Estimates for ideal, clean interfaces

Formula; Theory; Remark; Work of separation W_sep [J m⁻²]
rhombohedral La4Ti3O12(01-12) deposited on rhombohedral CrBr3(0001); estimated r2SCAN+rVV10; -; 0.38
Pm-3m SrTl(110) on P213 ZrOS(110); estimated r2SCAN+rVV10; this method failed a lab check: work of separation; 1.39
Fm-3m Pt(110) on R-3m BaSiF6(10-10); estimated r2SCAN+rVV10; this method failed a lab check: work of separation; 0.35
bcc Na(110) deposited on β-WP2(010); estimated r2SCAN+rVV10; -; 1.4
cubic CsPbF3(110) deposited on fluorite CaF2(110); estimated r2SCAN+rVV10; -; 0.66
tetragonal Cu2ZnGeS4(110) deposited on cubic InP(110); estimated r2SCAN+rVV10; -; 0.82
rock-salt ThSe(100) deposited on Heusler Co2MnSn(111); estimated r2SCAN+rVV10; -; 3.01
Pm-3m LaPd3(100) on P63/mmc PtSb(10-10); estimated r2SCAN+rVV10; -; 2.44